Sn3SeI3Br (No. 11), (100) face, from the bulk band edges by ML-DFT-HSE06 => ionization potential 5.9 eV
Cr2AlBi2F15 (No. 167), (10-11) face by an ML model of the study of adsorption in HSE06 (starting from r2SCAN's structures) => adsorption energy of H by HSE06 -0.1 eV
BiAuEuCa (No. 216) by ML-DFT-r2SCAN => shear modulus 24 GPa
V5Ca6Li5NaSbO24 (No. 1), neutral oxygen monovacancy, O-rich by ML-DFT-PBEsol => formation energy 2.2 eV
Sr2Ni3P4 (Ibam) by ML-DFT-r2SCAN => predicted band gap 0.0 eV
Gd3Y5Al6Fe12O39 (C2), at 300 K by ML-DFT-r2SCAN => isotopically pure lattice thermal conductivity 4 W/(m K)
TlSi2O6 (No. 150), (10-10) face by an ML model of the study of adsorption in HSE06 (starting from r2SCAN's structures) => adsorption energy of H by HSE06 -2.6 eV
Mn3I2 (No. 43) by ML-r2SCAN+D4 => predicted band gap 0.9 eV
Sn7Hf3O20 (No. 65), (010) face by ML-RPBE => adsorption energy of H by RPBE -0.9 eV
SnHg2I2 (No. 47) by ML-r2SCAN+rVV10 => predicted band gap 0.0 eV
stack of two PuI4 monolayers by ML-r2SCAN+rVV10 (remark: this method failed a lab check) => work of separation 0.22 J/m²
V5Ge3C (P63/mcm) by ML-DFT-r2SCAN => formation energy -0.5 eV/atom
junction between Cd0.0625Mg0.9375Se0.6875Te0.3125 and InAs1−xPx (x = 0.3125), pseudomorphic on GaSb(001) by ML-HSE06 + SOC (remark: this method failed a lab check) => hole barrier from the first layer into the second -1.0 eV
glassy Si–Te–Se (31 at.% Si, 12 at.% Te and 57 at.% Se) by ML-r2SCAN+D3 (remark: a learned potential made the glass) => formation energy -0.3 eV/atom
zinc tin phosphide (No. 122), aluminum dopant on a zinc site by ML-r2SCAN with HSE06 band edges (remark: further charges may be stable) => transition level above valence band (+1/0) 1.6 eV
a-SiO2/a-HfO2 (oxide layer: 50% Eu + 50% Tc) by ML-DFT-r2SCAN (remark: a learned potential made the glass; this method failed a lab check; the HfO2 is largely crystalline) => threshold shift -0.35 V